Learned estimates of DFT results for possibly hypothetical materials (not calculations).

With ML-r2SCAN meta-GGA, we obtain for SrFe3O4 (space group P4/mbm) an elastic constant (C11) of 218 GPa.
Calculations on a neutral O vacancy in Y4Ge2O (space group I4/mmm) with ML-r2SCAN meta-GGA yield a change of the net moment by a vacancy of -0.04 μB.